Learned estimates of DFT results for materials that may not exist.

* (110)-oriented ZnTi3 surface (Pm-3m): ML-r2SCAN work function 3.7 eV
* V2MnB2 (P4/mbm), (310) surface: ML-r2SCAN work function 4.4 eV
* (01-18)-oriented Zr2CeScN4 surface (R-3m): ML-r2SCAN work function 1.8 eV
* (001)-oriented Ag3ScY4 surface (Pmmm): ML-r2SCAN work function 3.2 eV
* In4Ga2FeNi (Pmmn), (001) surface: ML-r2SCAN+rVV10 work function 4.2 eV
* (02-21)-oriented V11Sc3C12 surface (R-3): ML-r2SCAN work function 3.9 eV
* (102)-oriented TaInCr2Er4 surface (P-4m2): ML-r2SCAN work function 3.4 eV
* Y3Fe2Ge7 (Cmmm), (010) surface: ML-r2SCAN work function 4.3 eV
* Zr2Tl3Cr3GaTe10 (P3m1), (11-20) surface: ML-r2SCAN work function 4.5 eV
* (11-22)-oriented BiSc2As surface (P63/mmc): ML-r2SCAN+rVV10 work function 4.0 eV
* (041)-oriented AlAu2Mg3 surface (Cmmm): ML-r2SCAN work function 3.9 eV
* (110)-oriented Ga2Zr5Ge surface (I4/mcm): ML-r2SCAN work function 3.8 eV
* K3Li5Sb2 (P-3m1), (0001) surface: ML-r2SCAN+rVV10 work function 2.2 eV
* Zr2In2N (P-3m1), (0001) surface: ML-r2SCAN work function 4.1 eV
* (010)-oriented Al2Ir surface (Cmcm): ML-r2SCAN work function 4.0 eV
* (112)-oriented Zn4Ca surface (I4/mmm): ML-r2SCAN work function 3.8 eV